Values estimated by a neural network for materials that may not exist.

1. GdSi2AgSn4Pt2 (P-6m2): ML-r²SCAN+rVV10 plasma frequency 4.26 eV
2. Mn3Cr2Fe6Os9 (P63/mmc), (10-10) facet: ML-DFT (r2SCAN) adsorption energy of CO by r2SCAN -2.41 eV